Values estimated by a neural network for real and hypothetical materials (not first-principles results).

ML-r²SCAN run on rhombohedral Ni4P (R-3m, No. 166), (10-14) facet finished: adsorption energy of O by r2SCAN = -0.06 eV